Compound & Symmetry & Case & Functional & Remark & Result \\
\hline
melt-quenched amorphous 38.9Al$_{2}$O$_{3}$–41.7SiO$_{2}$–19.4BaO (mol%) & - & - & ML-r2SCAN with HSE06's shift & a learned potential made the glass; this method failed a lab check & predicted Tauc gap 6.1 eV \\
Sr$_{0.5}$Pb$_{0.5}$HfO$_{3}$/lanthanum scandate interface on BaHf$_{0.25}$Ti$_{0.75}$O$_{3}$(001) & - & - & an ML model of a dielectric-dependent hybrid + spin-orbit coupling & this method failed a lab check & hole barrier from the first layer into the second 0.8 eV \\
Ru alloyed with Sb (T = 800 K) & - & - & ML-r2SCAN & - & free energy of segregation to grain boundaries -0.8 eV \\
ZrIr$_{2}$ on silicon(110) & - & - & ML-r2SCAN with HSE06 band edges & this method failed a lab check & electron barrier 0.5 eV \\
Cs$_{2}$Cd$_{3}$S$_{4}$ & Cmcm, No. 63 & - & ML-r2SCAN & without LO-TO splitting & highest zone-center phonon 316 cm⁻¹ \\
AgF$_{2}$ (silver(II) fluoride) & Cmc2$_{1}$, No. 36 & Ag-site Cd ($\mathrm{Cd_{Ag}}$), in the growth that favours it most & ML-r2SCAN+rVV10 with HSE06 band edges & further charges may be stable & formation energy with Fermi level in mid gap 0.3 eV \\
amorphous SiO$_{2}$/HfO$_{2}$ with a mixed-oxide dipole layer (75% Ge, 25% Sn) & - & - & ML-r2SCAN & a learned potential made the glass; this method failed a lab check; the HfO2 is largely crystalline & threshold shift -0.08 V \\
PrYCl2F4 & C2/m & - & ML-r2SCAN+rVV10 & - & shear modulus 28 GPa \\
BaCoSb$_{2}$ & Cmcm, No. 63 & - & ML-PBEsol + spin-orbit coupling & - & phonon-limited resistivity at 300 K 55 μΩ cm \\
NdGdPt$_{2}$O$_{7}$ & Imma, No. 74 & neutral vacant Nd site ($\mathrm{Va_{Nd}}$), Nd-rich & ML-r2SCAN & - & formation energy 11.4 eV \\
BiAsO$_{4}$ (bismuth arsenate) & P2$_{1}$/m, No. 11 & - & ML-HSE06 & - & electronic permittivity 4.0 \\
Th$_{10}$Hf$_{5}$GeO$_{32}$ & P2, No. 3 & - & ML-r2SCAN & - & electronic permittivity by r2SCAN 4.5 \\
Sr$_{3}$MgGe$_{2}$ & Ibam, No. 72 & - & ML-r2SCAN & - & shear modulus 21 GPa \\
In$_{0.375}$Al$_{0.625}$As$_{0.3125}$Sb$_{0.6875}$/gallium antimonide interface on GaSb(001) & - & - & ML-HSE06 + spin-orbit coupling & this method failed a lab check & hole barrier from the first layer into the second -0.4 eV \\
CoSmSrO₄ & Pca2₁ & P on the O site (P_{O}) & ML-DD-RSH-CAM & further charges may be stable; 4f levels left out & transition level above valence band (0/-1) 2.9 eV \\
amorphous Si74Ir16Ge10 oxide & - & - & ML-r2SCAN with HSE06's shift & a learned potential made the glass; this method failed a lab check & predicted Tauc gap 5.2 eV \\